Learned estimates of DFT results (not simulated directly)

When bismuth vacancy diffusion in KBi2VO6 (Cc) (ion charge: 2, path: the easiest) is calculated with ML-r²SCAN on a learned potential's paths, the migration energy is 1.56 eV.